Machine-learning estimates, not calculations

surrogate hybrid DFT (HSE06) predicts that a carbon atom occupying a phosphorus lattice site adjacent to a zinc atom occupying a gallium lattice site in zinc blende GaP has a complex binding energy (Fermi level at the valence band maximum, positive if bound) of -0.17 eV.

ML-hybrid DFT (HSE06) predicts that Mg on Al's site next to Ta on Al's site in alpha-Al2O3 (R-3c) has a complex binding energy (neutral pair from neutral constituents, positive if bound) of 5.81 eV.

ML-estimated hybrid DFT (HSE06) predicts that a bismuth atom occupying a germanium lattice site adjacent to a palladium atom occupying a silicon lattice site in zinc blende Si0.5Ge0.5 (ordered alloy phase) has a complex binding energy (Bi_Ge⁺ + Pd_Si⁰ → (Bi_Ge–Pd_Si)⁺, positive if bound) of 0.27 eV.

surrogate hybrid DFT (HSE06) predicts that Cd on Si's site next to Sc on Si's site in α-quartz SiO2 (P3221) has a complex binding energy (Fermi level at the conduction band minimum, positive if bound) of -1.84 eV.

ML-estimated hybrid DFT (HSE06) gives substitutional aluminum adjacent to substitutional beryllium in c-Si a complex binding energy (Fermi level at the conduction band minimum, positive if bound) of -1.14 eV.

ML-predicted hybrid DFT (HSE06) predicts that an iron atom occupying an aluminum lattice site adjacent to an aluminum self-interstitial in wurtzite AlN has a complex binding energy (Fe_Al⁻ + Al_i⁰ → (Fe_Al–Al_i)⁻, positive if bound) of 1.86 eV.

estimated hybrid DFT (HSE06) gives an arsenic atom occupying a silicon lattice site adjacent to an interstitial copper atom in 4H-SiC a complex binding energy (As_Si⁺ + Cu_i⁰ → (As_Si–Cu_i)⁺, positive if bound) of 0.18 eV.

estimated hybrid DFT (HSE06) predicts that a chlorine atom occupying an oxygen lattice site adjacent to a hafnium atom occupying a zirconium lattice site in monoclinic ZrO2 (No. 14) has a complex binding energy (neutral pair from neutral constituents, positive if bound) of 0.09 eV.

estimated hybrid DFT (HSE06) gives Sc on Hf's site next to interstitial F in HfO2 (Pca21) a complex binding energy (Sc_Hf⁻ + F_i⁻ → (Sc_Hf–F_i)²⁻, positive if bound) of 0.03 eV.

estimated hybrid DFT (HSE06) predicts that As on O's site next to Cl on O's site in anatase TiO2 (I41/amd) has a complex binding energy (As_O⁵⁺ + Cl_O⁺ → (As_O–Cl_O)⁶⁺, positive if bound) of -0.12 eV.

estimated hybrid DFT (HSE06) gives Cu on Zn's site next to S on Te's site in ZnTe (F-43m) a complex binding energy (Cu_Zn⁻ + S_Te⁰ → (Cu_Zn–S_Te)⁻, positive if bound) of 0.16 eV.

estimated hybrid DFT (HSE06) gives an yttrium atom occupying an indium lattice site adjacent to a zirconium atom occupying an indium lattice site in monoclinic Ga1 In1 O4 Zn1 (No. 10) (ordered alloy phase) a complex binding energy (neutral pair from neutral constituents, positive if bound) of 0.14 eV.

ML-hybrid DFT (HSE06) gives a vacant indium site adjacent to an interstitial nickel atom in CuAu-type In0.5Ga0.5As (ordered alloy phase) a complex binding energy (neutral pair from neutral constituents, positive if bound) of 1.74 eV.

ML-hybrid DFT (HSE06) gives C on N's site next to Ta on B's site in h-BN (P63/mmc) a complex binding energy (Fermi level in the middle of the gap, positive if bound) of 2.69 eV.

ML-hybrid DFT (HSE06) gives interstitial Cu next to interstitial H in α-SnO (P4/nmm) a complex binding energy (Cu_i⁺ + H_i⁺ → (Cu_i–H_i)²⁺, positive if bound) of -0.04 eV.

ML-predicted hybrid DFT (HSE06) predicts that Sn on W's site next to a vacancy of S in 2H-WS2 (P63/mmc) has a complex binding energy (neutral pair from neutral constituents, positive if bound) of 0.73 eV.

surrogate hybrid DFT (HSE06) predicts that Mg on Be's site next to S on O's site in wurtzite BeO (P63mc) has a complex binding energy (Fermi level at the conduction band minimum, positive if bound) of 0.37 eV.

ML-hybrid DFT (HSE06) predicts that a lithium atom occupying a zinc lattice site adjacent to a manganese atom occupying a zinc lattice site in wurtzite ZnO has a complex binding energy (Li_Zn⁻ + Mn_Zn⁰ → (Li_Zn–Mn_Zn)⁻, positive if bound) of 0.04 eV.

ML-predicted hybrid DFT (HSE06) predicts that a carbon atom occupying a sulfur lattice site adjacent to a hafnium atom occupying a molybdenum lattice site in 2H-MoS2 (No. 194) has a complex binding energy (C_S⁰ + Hf_Mo⁰ → (C_S–Hf_Mo)⁰, positive if bound) of 0.6 eV.

ML-hybrid DFT (HSE06) gives a vacant silicon site adjacent to an interstitial copper atom in tetragonal O4 Si1 Zr1 (No. 141) a complex binding energy (Va_Si³⁻ + Cu_i⁺ → (Va_Si–Cu_i)²⁻, positive if bound) of 4.36 eV.

estimated hybrid DFT (HSE06) gives a lanthanum atom occupying a gallium lattice site adjacent to a molybdenum atom occupying a gallium lattice site in wurtzite GaN a complex binding energy (La_Ga⁰ + Mo_Ga²⁺ → (La_Ga–Mo_Ga)²⁺, positive if bound) of 0.25 eV.

surrogate hybrid DFT (HSE06) predicts that a manganese atom occupying a zinc lattice site adjacent to an interstitial lithium atom in sphalerite (ZnS) has a complex binding energy (Mn_Zn⁻ + Li_i⁺ → (Mn_Zn–Li_i)⁰, positive if bound) of 0.85 eV.

estimated hybrid DFT (HSE06) predicts that a beryllium atom occupying an indium lattice site adjacent to a nitrogen atom occupying an oxygen lattice site in cubic In2O3 has a complex binding energy (neutral pair from neutral constituents, positive if bound) of 1.45 eV.

ML-predicted hybrid DFT (HSE06) predicts that a gallium atom occupying an aluminum lattice site adjacent to an interstitial chromium atom in B3 AlAs has a complex binding energy (Ga_Al⁰ + Cr_i²⁺ → (Ga_Al–Cr_i)²⁺, positive if bound) of 0.09 eV.